Estimated by a model fitted to DFT

β-W(100) on an ε-Cu15Si4(100) substrate by surrogate r²SCAN+rVV10 -> work of interfacial separation 4.39 J m-2
TiSi2-type RuAl2(001) on an orthorhombic GeSe(100) substrate by surrogate r²SCAN+rVV10 -> work of interfacial separation 1.04 J m-2
Al(111)/Ti-terminated Ti2SnC(0001) (211 MAX type) by surrogate r²SCAN+rVV10 (remark: this method has passed no lab check, and failed one on pairs that react) -> work of separation (WoS) 3.69 J m-2
tetragonal Sn(101) on a trigonal AgScSe2(10-10) substrate by surrogate r²SCAN+rVV10 (remark: this method failed a lab check: work of separation) -> work of interfacial separation 0.77 J m-2
I4/mmm TiAl3(001) on Fd-3m SrPd2(100) by surrogate r²SCAN+rVV10 -> work of interfacial separation 3.49 J m-2
Im-3m Ir3Ge7(100) on Fm-3m RbF(100) by surrogate r²SCAN+rVV10 (remark: this method failed a lab check: work of separation) -> work of interfacial separation 0.46 J m-2
tetragonal TaAs(103) on a hexagonal LiPd(10-11) substrate by surrogate r²SCAN+rVV10 -> work of interfacial separation 2.02 J m-2
Fm-3m PbSe(110) on P4mm BaTiO3(210) by surrogate r²SCAN+rVV10 -> work of interfacial separation 0.87 J m-2